InxAl1−xAs (x = 0.5625)/InxGa1−xAs (x = 0.375) interface, strained to In0.375Ga0.625As (110) by ML-HSE06 with spin–orbit coupling (remark: this method failed a lab check) → conduction-band edge of In0.375Ga0.625As above that of In0.5625Al0.4375As -0.44 eV
InAs/Al0.625Ga0.375As0.8125Sb0.1875 interface, strained to GaAs (001) by ML-HSE06 with spin–orbit coupling (remark: this method failed a lab check) → conduction-band edge of Al0.625Ga0.375As0.8125Sb0.1875 above that of InAs 0.91 eV